# Estimates from a network trained on simulations

Compound	Space group	Theory	Estimated Eg [eV]
phosphorus trioxide	P2_1/c, #14	ML-DD-RSH-CAM with spin-orbit coupling	6.2
AlCuGa4Te8	P-42m, #111	ML-hybrid DFT (HSE06)	1.0
HfOTe	P4/nmm, #129	ML-G0W0 with spin-orbit coupling	1.5
Hg2Na4Ni2O9S	P4/n, #85	ML-hybrid DFT (HSE06)	2.3